# Machine-learning estimates for materials that may not exist (not simulated directly)

## a-Sn-Zn-Ga-Al-O (cation ratio Sn:Zn:Ga:Al = 52:17:17:14)
ML-r²SCAN+rVV10 results
remark: a learned potential made the glass
density: 5.91 g cm⁻³